Estimates, from a fitted model

Columns: ML-estimated incompressibility [GPa]; ML-estimated Debye characteristic temperature [K]; ML-estimated mean atomic volume [Å³]; ML-estimated enthalpy of formation ΔH_f [eV/atom]
ZnBiAg 60, 147, 22.4, -0.01
SrCe$_{0.85}$Pr$_{0.15}$O$_{2.925}$ 111, 399, 15.78, -3.52
CsTi$_{0.3}$W$_{1.7}$O$_6$ 75, 293, 15.52, -2.38
SnSRh$_2$ [Fm$\bar{3}$m] 138, 276, 16.42, -0.54
AsF$_{10}$TlZn$_2$ 37.7, 266, 13.81, -2.39
Ba$_4$NaB$_3$Cl$_2$O$_{16}$ 56, 335, 14.34, -2.28
Mg3P2H16O16 43.6, 513, 8.51, -1.72
Ni$_{0.19}$Zr$_{0.81}$B$_2$ 224, 832, 9.72, -0.90